Estimates, from a fitted model

# ML-estimated Debye temperature [K]
CuBi2 is 151
SrCe6Sb15 is 210
CoPbZr [F-43m] is 276
HfO2Zr is 459
Sn0.81Pb0.19Bi4Te7 is 152
DySnPb2 is 140
Pr0.6Y0.4Cu2 is 206
Ba3YRh3O11 is 359